Properties predicted by machine learning for known or invented materials (not calculations):

Calculations on P3121 Te(10-10) on F-43m InSb(110) with ML-r2SCAN+rVV10 (remark: this method failed a lab check) yield a work per unit area to separate the interface into two free surfaces of 0.43 J m⁻².

With ML-r2SCAN+rVV10, we obtain for Fm-3m LiBr(110) on Fm-3m RbH(110), fit 2 (remark: this method failed a lab check) a work per unit area to separate the interface into two free surfaces of 0.66 J m⁻².

Calculations on Co₂MnSi(111) on top of LaSF(001) with ML-r2SCAN+rVV10 (remark: this method failed a lab check) yield a work per unit area to separate the interface into two free surfaces of 1.94 J m⁻².

Calculations on ThN(100) on top of rhombohedral MoS₂(0001) with ML-r2SCAN+rVV10 (remark: this method failed a lab check) yield a work per unit area to separate the interface into two free surfaces of 1.36 J m⁻².

Calculations on Pm-3m ScPt(110) on Fm-3m CoSi2(111) with ML-r2SCAN+rVV10 (remark: this method failed a lab check) yield a work per unit area to separate the interface into two free surfaces of 2.99 J m⁻².

Calculations on FeNi₃(110) on top of Pd₃S(111) with ML-r2SCAN+rVV10 (remark: this method failed a lab check) yield a work per unit area to separate the interface into two free surfaces of 3.67 J m⁻².

Calculations on I4/mmm Ca2ZnN2(001) on Cmcm CaSO4(010) with ML-r2SCAN+rVV10 (remark: this method failed a lab check) yield a work per unit area to separate the interface into two free surfaces of 0.46 J m⁻².

Calculations on LaTe(100) on top of AlSb(110) with ML-r2SCAN+rVV10 (remark: this method failed a lab check) yield a work per unit area to separate the interface into two free surfaces of 0.89 J m⁻².